amorphous Ga0.56Sn0.44Ox by ML-r²SCAN (remark: a learned potential made the glass) -> dielectric constant κ (static) 13.2
amorphous B0.36Si0.26Al0.2P0.18Ox by ML-r²SCAN (remark: a learned potential made the glass) -> dielectric constant κ (static) 4.08
amorphous NbSiTiOx (Nb:Si:Ti = 79:11:10) by ML-r²SCAN (remark: a learned potential made the glass) -> dielectric constant κ (static) 20.7
amorphous Zn54Ga34Sb12 oxide by ML-r²SCAN (remark: a learned potential made the glass) -> dielectric constant κ (static) 12.9
amorphous Zn–Ge–Sb–Se (23 at.% Zn, 8 at.% Ge, 19 at.% Sb and 50 at.% Se) by ML-r²SCAN (remark: a learned potential made the glass) -> dielectric constant κ (static) 18.0
amorphous Pb-B-Si-O-N (cation ratio Pb:B:Si = 59:24:17, N/(N+O) = 0.15) by ML-r²SCAN (remark: a learned potential made the glass) -> dielectric constant κ (static) 15.7
amorphous Hf56Mg38Zr6 oxynitride with 31% N by ML-r²SCAN (remark: a learned potential made the glass) -> dielectric constant κ (static) 19.2
amorphous Si-Al-B-O-N (cation ratio Si:Al:B = 67:26:7, N/(N+O) = 0.67) by ML-r²SCAN (remark: a learned potential made the glass) -> dielectric constant κ (static) 7.9
amorphous Si-Al-O-N (cation ratio Si:Al = 83:17, N/(N+O) = 0.72) by ML-r²SCAN (remark: a learned potential made the glass) -> dielectric constant κ (static) 8.0
amorphous Sn64Na22Nb14 oxide by ML-r²SCAN (remark: a learned potential made the glass) -> dielectric constant κ (static) 14.3
amorphous Al57Ba17Si14Zr12 oxide by ML-r²SCAN (remark: a learned potential made the glass) -> dielectric constant κ (static) 9.9
amorphous S80Bi20 oxide by ML-r²SCAN (remark: a learned potential made the glass) -> dielectric constant κ (static) 9.5
amorphous In0.54Sn0.22W0.14Mg0.1Ox by ML-r²SCAN (remark: a learned potential made the glass) -> dielectric constant κ (static) 15.9
amorphous In0.75Ta0.22Ge0.03Ox by ML-r²SCAN (remark: a learned potential made the glass) -> dielectric constant κ (static) 17.5
amorphous La48Hf29Ta20Al3 oxide by ML-r²SCAN (remark: a learned potential made the glass) -> dielectric constant κ (static) 21.7
amorphous Sb64B22Ti14 oxide by ML-r²SCAN (remark: a learned potential made the glass) -> dielectric constant κ (static) 13.8
amorphous Al-O-N (N/(N+O) = 0.16) by ML-r²SCAN (remark: a learned potential made the glass) -> dielectric constant κ (static) 8.8
amorphous Al0.66Ba0.34Ox by ML-r²SCAN (remark: a learned potential made the glass) -> dielectric constant κ (static) 10.7
amorphous W0.44Zn0.24Al0.19Si0.13Ox by ML-r²SCAN (remark: a learned potential made the glass) -> dielectric constant κ (static) 8.5
amorphous Hf49Si30Zr21 oxide by ML-r²SCAN (remark: a learned potential made the glass) -> dielectric constant κ (static) 13.8
amorphous Zr0.45Al0.29Si0.16Ti0.1Ox by ML-r²SCAN (remark: a learned potential made the glass) -> dielectric constant κ (static) 14.9
amorphous Bi–Se–S (38 at.% Bi, 43 at.% Se and 19 at.% S) by ML-r²SCAN (remark: a learned potential made the glass) -> dielectric constant κ (static) 26.1
amorphous Sn0.7Ga0.24Zn0.06Ox by ML-r²SCAN (remark: a learned potential made the glass) -> dielectric constant κ (static) 14.1
amorphous Si0.52Zn0.4Sr0.08Ox by ML-r²SCAN (remark: a learned potential made the glass) -> dielectric constant κ (static) 7.49
amorphous Al0.45Ga0.32Si0.12Sn0.11Ox by ML-r²SCAN (remark: a learned potential made the glass) -> dielectric constant κ (static) 9.5
amorphous Ga71Ge22Ti7 oxide by ML-r²SCAN (remark: a learned potential made the glass) -> dielectric constant κ (static) 11.0
amorphous Al0.46Si0.37P0.17Ox by ML-r²SCAN (remark: a learned potential made the glass) -> dielectric constant κ (static) 5.07
amorphous La0.57Si0.24Hf0.12Zr0.07Ox by ML-r²SCAN (remark: a learned potential made the glass) -> dielectric constant κ (static) 19.2
amorphous Sn0.54Zn0.36Ge0.1Ox by ML-r²SCAN (remark: a learned potential made the glass) -> dielectric constant κ (static) 14.0
amorphous ZrSiTiOx (Zr:Si:Ti = 55:37:8) by ML-r²SCAN (remark: a learned potential made the glass) -> dielectric constant κ (static) 13.6
amorphous Si0.68Sr0.17K0.15Ox by ML-r²SCAN (remark: a learned potential made the glass) -> dielectric constant κ (static) 6.35
amorphous Te12Ag88 by ML-r²SCAN (remark: a learned potential made the glass) -> dielectric constant κ (static) 19.3